Calculated results with some random noise added

* Hf0.5Zr0.5O2 in hafnia's polar orthorhombic form, with Hf and Zr in alternate (001) planes, substitutional aluminum on the hafnium sublattice next to tungsten substituting for hafnium: approximate HSE06 transition level above valence band (-1/-2) 4.28 eV